{"compound": "Sr4CaMgIn4N8", "space_group": "P4mm", "method": "ML-DFT-r2SCAN", "ΔEf [eV per atom]": -0.55}
{"compound": "Y2HfCr3", "space_group": "Immm", "method": "ML-PBEsol+SOC", "room-temperature resistivity [μΩ-cm]": 104}
{"compound": "ZnS", "space_group": "P63mc", "system": "(10-10) surface", "method": "ML-DFT-r2SCAN", "E_surf [J/m2]": 0.58}
{"compound": "LiTl2MoF6", "space_group": "Fm-3m", "method": "ML-r2SCAN+U", "remark": "without LO-TO splitting", "highest Γ-point phonon frequency [1/cm]": 520}
{"compound": "ZrCu4Zn4", "space_group": "I4/mmm", "system": "(112) face", "method": "ML-RPBE", "E_ads of OH (RPBE) [eV]": -1.12}
{"compound": "K4NaPu3O12", "space_group": "Im-3m", "system": "Pu on K's site", "method": "ML-r2SCAN with HSE06 band edges", "remark": "further charges may be stable", "(1+/0) level relative to the valence band maximum [eV]": 2.24}
{"compound": "Ga5O6N", "space_group": "P63mc", "method": "ML-r2SCAN+rVV10", "ΔEf [eV per atom]": -1.87}
{"compound": "Hf3N", "space_group": "R-3c", "system": "neutral N vacancy, N-rich", "method": "ML-DFT-r2SCAN", "E_form [eV]": 4.13}